Estimates, from a fitted model

Columns: ML-estimated average atomic volume [Å³/atom]; ML-estimated Debye temperature θ_D [kelvins]; ML-estimated enthalpy of formation ΔH_f [eV/atom]
Nd0.8La1.2Zr2O7, 14.11 500 -3.8
BaRe2SiH6Br2O10, 13.94 260 -1.7
PdSe1.88S0.12, 21.2 200 -0.27
monoclinic NiSr2SO6 (P2_1/c), 12.19 420 -2.4
Bi2Se2ICl (Pnma), 29.7 140 -0.50
CrKSO4F, 14.01 400 -2.2
Cu9P4Br2O18, 12.27 390 -1.6
La3Si12Ru4, 17.24 430 -0.66
Al2SmSrSi2N5O2, 12.48 570 -2.1
NdP0.93Sb0.07, 25.3 320 -1.7
Zn3Bi6IS10, 24.9 190 -0.50
GaPd2Gd2, 21.0 210 -0.9
CNiS3, 16.61 310 -0.22
Ba3N2, 27.6 160 -0.67
La4SbGaS9, 24.1 270 -1.8
AuBrO, 20.8 160 -0.10
V4Mo3F15, 13.08 340 -2.6
NiKCs2Cl6, 29.4 160 -1.7
Cd3CsH8Cl7O4, 17.44 200 -1.3
Ca5Ho8Mn4O21 (I4/m), 13.11 420 -3.4
Ag16Zn3P2O16, 14.29 200 -0.9
Bi12Ni16Ti3Er5, 18.55 220 -0.41
Au5AlY3, 20.6 200 -0.8
Pb2Sc0.43Nb1.57O6, 13.79 320 -2.4